Q: What does ML-r2SCAN+rVV10 give for Ca2ThSe6 (space group No. 137)?
A: The stiffness coefficient c13 is 30 GPa.

Task: estimate the ML-r2SCAN+rVV10 result for Sr7Ca3Cu4N4 (space group No. 123).
Answer: stiffness coefficient c13 25 GPa

Task: estimate the ML-r2SCAN result for CaYNiPd (space group Amm2).
Answer: stiffness coefficient c13 49 GPa

Task: estimate the ML-r2SCAN+U result for FeIn2F8 (space group No. 12).
Answer: stiffness coefficient c13 72 GPa